Machine-learning estimates (not first-principles results)

| Crystal | Functional | Remark | VBO (GaAs0.4375P0.4375Sb0.125 − In0.625Ga0.375P) [eV] |
|---|---|---|---|
| GaAs0.4375P0.4375Sb0.125/InGaP (In fraction 0.625) heterojunction on a (001) GaAs substrate | ML-HSE06 + SOC | this method failed a lab check | 0.43 |